These calculated values have been blurred a little, so none is exact

approximate HSE06 gives a V_O vacancy next to a H_i interstitial in cubic Sc2O3 in Ia-3 (remark: the atom fills the vacancy) a neutral binding energy of 3.35 eV.

approximate HSE06 predicts that Y on Hf's site next to a vacancy of O in monoclinic HfO2 in P21/c has a 0/-1 level below the conduction band minimum of 1.42 eV.

approximate HSE06 gives the Zn_Al substitutional defect adjacent to a vacancy left by a missing N atom in wurtzite AlN a transition level above valence band (-1/-2) of 5.45 eV.

approximate HSE06 gives an O_i interstitial beside oxygen substituting for carbon in 4H-SiC a stabilization energy of the pair in O_C(0) + O_i(0) → O_C–O_i(0) of 4.66 eV.